Output of a DFT surrogate (not first-principles results):

ML-r2SCANh gives CaSO2F2 in Pbca an estimated band gap E_g of 5.99 eV.
ML-r2SCAN+rVV10 with HSE06 band edges gives TaSe2/ML BiOI (remark: this method failed a lab check) an E_c − E_F at the interface of 0.76 eV.
ML-r2SCAN with HSE06's shift gives amorphous In86Mg9W5 oxide (remark: a learned potential made the glass; this method failed a lab check) an estimated Tauc optical gap of 2.48 eV.
ML-DFT-r2SCAN predicts that amorphous Si96Sc4 oxynitride with 8% N (remark: a learned potential made the glass) has a form. energy of -2.75 eV/atom.
ML-DFT-r2SCAN predicts that a neutral rhodium monovacancy (V_Rh) in RhTiHf2 in P4/mmm (Rh-rich) has a ΔE_f of 2.92 eV.
ML-r2SCAN with HSE06 band edges predicts that a substitutional chromium impurity at the zirconium site (Cr_Zr) in ZrY2O5 in Pnma (remark: further charges may be stable) has a (-1/0) acceptor level above the valence band of 2.24 eV.
ML-r2SCAN+rVV10 with HSE06 band edges predicts that PdCu3(100) on a Ba2ZrO4(001) substrate (remark: this method failed a lab check) has an E_c − E_F at the interface of 1.69 eV.
ML-G0W0 with spin-orbit coupling gives Ta11BiY4O36 in P-1 an estimated band gap E_g of 3.84 eV.